Surrogate-model predictions

{"compound": "film of NdZn(110) on K₂S(111)", "method": "ML-predicted r2SCAN+rVV10", "remark": "this method failed a lab check: work of separation", "ideal work of separation (W_sep) [J m-2]": 0.42}
{"compound": "film of Ta(110) on PdGa(100)", "method": "ML-predicted r2SCAN+rVV10", "ideal work of separation (W_sep) [J m-2]": 3.67}